Properties predicted by machine learning (not calculations).

ML-r2SCAN predicts that Sr3Sc2O5Te (P4/mmm) (at 300 K) has an isotopically pure lattice thermal conductivity of 3.6 W/m·K.
ML-r2SCAN predicts that (Te,Ta)Ox-inserted amorphous SiO2/HfO2 (inserted cations: 75% Te, 25% Ta) (remark: a learned potential made the glass; this method failed a lab check; the HfO2 is largely crystalline) has a Vt shift of -0.823 V.
ML-r²SCAN+U predicts that Sn4Al6O13 (P2_1/c, monoclinic) has a bulk modulus B of 51.4 GPa.
ML-r²SCAN+rVV10 predicts that the (201) MgSeO surface (Pnma, orthorhombic) has a surface energy γ of 0.61 J m⁻².
ML-r²SCAN+rVV10 with HSE06 band edges gives P21/m HfTe3(001) on C2/c Bi2Se3O10(11-1) (remark: this method failed a lab check) an electron injection barrier of 2.02 eV.
ML-r²SCAN+rVV10 with HSE06 band edges gives monolayer α-In2Se3 (octahedral In down) in contact with PdTe2 (remark: this method failed a lab check) an electron injection barrier of -0.30 eV.
ML-r2SCAN predicts that 87SiO2–7.3Al2O3–5.6Ta2O5 glass (mol%) (remark: a learned potential made the glass) has a formation energy E_f of -2.93 eV atom⁻¹.
ML-r²SCAN+rVV10 predicts that a film of Rh(001) on MgSiN2(010) (remark: this method failed a lab check) has an interface separation energy of 2.51 J m⁻².
ML-PBEsol predicts that Co2CuGe (P-3) has an intrinsic resistivity at 300 K of 17.7 μΩ cm.
ML-r2SCAN gives the (210) TaNiSe surface (Pnma, orthorhombic) an energy of oxygen adsorption with the regularized-restored SCAN (r²SCAN) functional of -1.34 eV.
ML-r2SCAN predicts that Ca2Mg(HfO3)3 (P31c, trigonal) has an average lattice thermal conductivity κL at 300 K without isotope scattering (Boltzmann transport equation, r2SCAN) of 4.5 W/m·K.
ML-r2SCAN gives the (112) CaZn2Si2 surface (P4/nmm, tetragonal) a surface energy γ of 0.78 J m⁻².
ML-r²SCAN+rVV10 with HSE06 band edges predicts that R-3m PtTe(0001) on R-3m Bi2Se3(0001) (remark: this method failed a lab check) has an electron injection barrier of -0.67 eV.
ML-r²SCAN with hybrid band edges predicts that amorphous Sr0.5Ti0.5O0.91N0.39 on monolayer MoTe2 (remark: a learned potential made the glass; this method failed a lab check) has a conduction band offset (barrier for electrons) of 2.20 eV.
ML-r²SCAN+rVV10 predicts that bilayer MnAs2Te4 (remark: this method failed a lab check) has a separation energy per unit area of 0.332 J m⁻².
ML-r²SCAN+rVV10 gives the (0001) RbK2Ag3Sb2 surface (R-3m, rhombohedral) an ionisation energy of 2.71 eV.